Within ML-DFT (r2SCAN), La₁₀Y₂₁Ge₆N₃₉ [C2/m] is found to have a G of 83 GPa.
Ba₄PdO₅ [P1̄] was studied in ML-r2SCAN+U, where its G equals 36.0 GPa.
Within ML-DFT (r2SCAN), BaZrIn₃ [Pm3̄m] is found to have a G of 25.7 GPa.
Sc₂AlSiO₅N [C2] was studied in ML-DFT (r2SCAN), where its G equals 93 GPa.